A fitted model's guesses:

ML-r2SCAN+rVV10 with HSE06 band edges gives a bcc Nb(110)/Cs2SBr6(111) (Fm-3m) Schottky contact (remark: this method failed a lab check) an Ec − EF at the interface of 0.5 eV.
ML-r2SCAN+rVV10 with HSE06 band edges gives a cubic Co2MnSi(110)/orthorhombic Ca3AsN(110) Schottky contact (remark: this method failed a lab check) an Ec − EF at the interface of 1.4 eV.
ML-r2SCAN+rVV10 with HSE06 band edges gives a tetragonal FePt(001)/orthorhombic CoAsS(010) Schottky contact (remark: this method failed a lab check) an Ec − EF at the interface of 0.7 eV.
ML-r2SCAN+rVV10 with HSE06 band edges predicts that a monoclinic Pt5Se4(001)/tetragonal ZnSnAs2(110) Schottky contact (remark: this method failed a lab check) has an Ec − EF at the interface of 0.3 eV.
ML-r2SCAN+rVV10 with HSE06 band edges predicts that an orthorhombic NiSi(011)/cubic C(100) Schottky contact, fit 2 (remark: this method failed a lab check) has an Ec − EF at the interface of 4.4 eV.
ML-r2SCAN+rVV10 with HSE06 band edges gives a cubic TiIr3(110)/trigonal GaPO4(0001) Schottky contact (remark: this method failed a lab check) an Ec − EF at the interface of 2.3 eV.
ML-r2SCAN+rVV10 with HSE06 band edges gives a MAX-phase Ti2AlN(0001)/tetragonal WO3(001) Schottky contact (remark: this method failed a lab check) an Ec − EF at the interface of -1.0 eV.
ML-r2SCAN+rVV10 with HSE06 band edges predicts that a γ′-Cu3Al(100)/tetragonal SrWO4(001) Schottky contact (remark: this method failed a lab check) has an Ec − EF at the interface of 1.3 eV.
ML-r2SCAN+rVV10 with HSE06 band edges predicts that a hexagonal Ti(10-10)/SiC(111)B (F-43m) Schottky contact, fit 2 (remark: this method failed a lab check) has an Ec − EF at the interface of 0.3 eV.
ML-r2SCAN+rVV10 with HSE06 band edges gives an orthorhombic FeAl6(100)/c-BN(100) Schottky contact, fit 2 (remark: this method failed a lab check) an Ec − EF at the interface of 3.0 eV.
ML-r2SCAN+rVV10 with HSE06 band edges predicts that a β-Mo2N(001)/orthorhombic TlF(100) Schottky contact (remark: this method failed a lab check) has an Ec − EF at the interface of 0.3 eV.
ML-r2SCAN+rVV10 with HSE06 band edges predicts that a bcc Na(110)/cubic CuBr(110) Schottky contact (remark: this method failed a lab check) has an Ec − EF at the interface of 0.5 eV.